Neural-network predictions for known or invented materials (not calculations)

Within ML-hybrid DFT (HSE06), cubic SrBaIrBi [#216] is found to have a clamped-ion dielectric permittivity ε(∞) of 16.4.
C7H8Cl3N4ORe [P-1] was studied in ML-hybrid DFT (HSE06), where its clamped-ion dielectric permittivity ε(∞) equals 3.17.
tetragonal LiLaFe$_{2}$Se$_{3}$ [#121] was studied in ML-hybrid DFT (HSE06), where its clamped-ion dielectric permittivity ε(∞) equals 8.3.
Within ML-DFT (r2SCAN), BaCaZn2F8 [I-4] is found to have a clamped-ion dielectric permittivity ε(∞) of 2.29.
orthorhombic SrRh$_{2}$O$_{4}$ [#62] was studied in ML-hybrid DFT (HSE06), where its clamped-ion dielectric permittivity ε(∞) equals 6.38.
Within ML-DFT (r2SCAN), Na2Al2Si3O10 [Fdd2] is found to have a high-frequency dielectric constant ε$_{∞}$ (r2SCAN) of 2.28.
Within ML-DFT (r2SCAN), rhombohedral ordered NaSn$_{0.5}$Ge$_{0.5}$At$_{3}$ [#146] is found to have a high-frequency dielectric constant ε$_{∞}$ (r2SCAN) of 7.14.
monoclinic K$_{2}$CdBr$_{4}$ [#4] was studied in ML-r2SCAN and r2SCAN+rVV10, where its clamped-ion dielectric permittivity ε(∞) equals 2.87.
Na2TiSe3 [P3m1] was studied in ML-hybrid DFT (HSE06), where its clamped-ion dielectric permittivity ε(∞) equals 8.1.
trigonal NaNbHgBr$_{2}$O$_{8}$ [#143] was studied in ML-hybrid DFT (HSE06), where its clamped-ion dielectric permittivity ε(∞) equals 3.44.
Within ML-DFT (r2SCAN), cubic BaSr$_{7}$Se$_{7}$S$_{8}$ [#216] is found to have a high-frequency dielectric constant ε$_{∞}$ (r2SCAN) of 5.02.
Within ML-DFT (r2SCAN), monoclinic strontium selenate [#14] is found to have a high-frequency dielectric constant ε$_{∞}$ (r2SCAN) of 2.87.
Within ML-hybrid DFT (HSE06), tetragonal K$_{2}$AgAuH$_{6}$ [#139] is found to have a clamped-ion dielectric permittivity ε(∞) of 4.50.
monoclinic CaSi$_{5}$Ge$_{2}$Se$_{3}$O$_{12}$ [#4] was studied in ML-hybrid DFT (HSE06), where its clamped-ion dielectric permittivity ε(∞) equals 2.86.
Within ML-DFT (r2SCAN), monoclinic Y$_{2}$ZnF$_{8}$ [#12] is found to have a clamped-ion dielectric permittivity ε(∞) of 2.33.
Within ML-DFT (r2SCAN), monoclinic ScB$_{2}$AlO$_{6}$ [#15] is found to have a clamped-ion dielectric permittivity ε(∞) of 3.52.
monoclinic Ca$_{2}$MnNbO$_{6}$ [#11] was studied in ML-hybrid DFT (HSE06), where its clamped-ion dielectric permittivity ε(∞) equals 4.74.
Within ML-hybrid DFT (HSE06), monoclinic LiHoMgWN$_{4}$ [#7] is found to have a clamped-ion dielectric permittivity ε(∞) of 4.93.
orthorhombic ordered CdTe$_{0.875}$S$_{0.125}$ [#38] was studied in ML-HSE06, on the structure from LAK, where its optical dielectric constant ε$_{∞}$ calculated with HSE06 equals 6.91.
triclinic AuP$_{3}$O$_{9}$ [#2] was studied in ML-hybrid DFT (HSE06), where its clamped-ion dielectric permittivity ε(∞) equals 2.80.
Within ML-r2SCAN+U and HSE06, orthorhombic Hg$_{2}$(TeO$_{3}$)F$_{2}$ [#62] is found to have a clamped-ion dielectric permittivity ε(∞) of 3.83.
tetragonal ordered Cs$_{0.25}$Rb$_{0.25}$Na$_{0.5}$CaF$_{3}$ [#123] was studied in ML-hybrid DFT (HSE06), where its clamped-ion dielectric permittivity ε(∞) equals 2.01.
Within ML-hybrid DFT (HSE06), monoclinic NaY$_{2}$Mg$_{2}$AsS$_{4}$ [#12] is found to have a clamped-ion dielectric permittivity ε(∞) of 5.96.
Within ML-hybrid DFT (HSE06), perovskite praseodymium gallate is found to have a clamped-ion dielectric permittivity ε(∞) of 4.24.
Al4ZnSe7 [Pc] was studied in ML-hybrid DFT (HSE06), where its clamped-ion dielectric permittivity ε(∞) equals 5.22.
Within ML-hybrid DFT (HSE06), cubic La$_{3}$BiO$_{6}$ [#206] is found to have a clamped-ion dielectric permittivity ε(∞) of 4.32.
monoclinic strontium tungstate [#13] was studied in ML-DFT (r2SCAN), where its high-frequency dielectric constant ε$_{∞}$ (r2SCAN) equals 3.68.
Within ML-r2SCAN+U and HSE06, Ba3Hf2V4Se3O18 [C2] is found to have a clamped-ion dielectric permittivity ε(∞) of 3.62.
Within ML-hybrid DFT (HSE06), monoclinic Mg$_{2}$P$_{2}$Se$_{6}$ [#12] is found to have a clamped-ion dielectric permittivity ε(∞) of 5.80.
tetragonal CuAlSi$_{2}$As$_{4}$ [#121] was studied in ML-DFT (r2SCAN), where its high-frequency dielectric constant ε$_{∞}$ (r2SCAN) equals 12.7.
cubic zirconium nickel tin [#216] was studied in ML-hybrid DFT (HSE06), where its clamped-ion dielectric permittivity ε(∞) equals 18.3.
monoclinic lithium zinc iodide [#15] was studied in ML-hybrid DFT (HSE06), where its clamped-ion dielectric permittivity ε(∞) equals 3.66.